Surrogate-model predictions

When tetragonal BaTiO3(110) with a cubic Y2C3(110) overlayer is calculated with surrogate r²SCAN+rVV10 (remark: this method failed a lab check: work of separation), the interface separation energy is 2.03 J m⁻².